Cl2 O3 Si2 [C2] | ML-r²SCAN+rVV10 | distance to the next conduction band 1.2 eV
gold aluminum selenide AuAlSe₂ [I4₁] | ML-r²SCAN+rVV10 | distance to the next conduction band 0.7 eV
cadmium gallium copper sulfide CdGa₉CuS₁₄ [Cc] | ML-r²SCAN+rVV10 | distance to the next conduction band 0.5 eV
K12Ce9Hf2Sc3Hg2S28 [P2] | ML-r²SCAN+rVV10 | distance to the next conduction band 0.0 eV
O4 Sb2 Sn1 [P2₁/c] | ML-r²SCAN | distance to the next conduction band 0.0 eV
zirconium tin chloride ZrSnCl₆ [C2/m] | ML-r²SCAN+rVV10 | distance to the next conduction band 0.1 eV
N18H12 [P21/c] | ML-r²SCAN+rVV10 | distance to the next conduction band 0.0 eV
Sb2 Se5 [C2/m] | ML-r²SCAN+rVV10 | distance to the next conduction band 0.5 eV
Ba₈Na₄Ag₃Bi₇ intermetallic [Cmcm] | ML-r²SCAN+rVV10 | distance to the next conduction band 0.1 eV
rubidium tin phosphide RbSnP [P6₃mc] | ML-r²SCAN+rVV10 | distance to the next conduction band 0.5 eV
magnesium manganese palladium oxide Mg₈Mn₃PdO₁₂ [R3c] | ML-r²SCAN | distance to the next conduction band 0.3 eV
gadolinium tungsten oxide Gd₂W₂O₉ [Cmmm] | ML-r²SCAN | distance to the next conduction band 0.3 eV
Ag2 As1 O6 V1 [C2/m] | ML-r²SCAN | distance to the next conduction band 0.1 eV
RbCeReN4 [Amm2] | ML-r²SCAN | distance to the next conduction band 0.1 eV
CsK3Rb2As2 [P3m1] | ML-r²SCAN+rVV10 | distance to the next conduction band 1.9 eV
Na2AlNbO5 [Cc] | ML-r²SCAN | distance to the next conduction band 0.1 eV
lanthanum palladium telluride La₂PdTe₃ [Pnma] | ML-r²SCAN+rVV10 | distance to the next conduction band 0.0 eV
sodium tantalum nitride NaTaN₂ [P4₁2₁2] | ML-r²SCAN | distance to the next conduction band 0.1 eV
B2 Br1 Cl1 H3 N2 [P1̄] | ML-r²SCAN+rVV10 | distance to the next conduction band 0.3 eV
N1 O1 S2 Y3 [C2/m] | ML-r²SCAN | distance to the next conduction band 0.3 eV
strontium tin phosphide Sr₃Sn₂P₄ [P2₁/c] | ML-r²SCAN | distance to the next conduction band 0.0 eV
Cs5U2S4ICl8 [Immm] | ML-r²SCAN+rVV10 | distance to the next conduction band 0.0 eV
Rb3Al2F9 [R-3c] | ML-r²SCAN | distance to the next conduction band 1.6 eV
Na4ThW4O16 [I41/a] | ML-r²SCAN | distance to the next conduction band 0.0 eV
C7H5PtN3S2 [P21/c] | ML-r²SCAN+rVV10 | distance to the next conduction band 0.0 eV
silver platinum aluminum oxide AgPtAlO₄ [Pbcn] | ML-r²SCAN | distance to the next conduction band 0.1 eV
C₇H₆CuN₅ [P2₁] | ML-r²SCAN+rVV10 | distance to the next conduction band 0.0 eV
silver cadmium tin selenide Ag₄Cd₃Sn₂Se₉ [P1] | ML-r²SCAN+rVV10 | distance to the next conduction band 1.5 eV
Rb3TlY2O6 [C2/m] | ML-r²SCAN | distance to the next conduction band 3.0 eV
francium indium sulfide FrIn₅S₈ [C2/m] | ML-r²SCAN+rVV10 | distance to the next conduction band 0.7 eV
Mo1 Ni3 S9 Se3 W2 [P6̄m2] | ML-r²SCAN+rVV10 | distance to the next conduction band 0.1 eV
strontium gallium telluride SrGa₂Te₄ [Cccm] | ML-r²SCAN+rVV10 | distance to the next conduction band 1.7 eV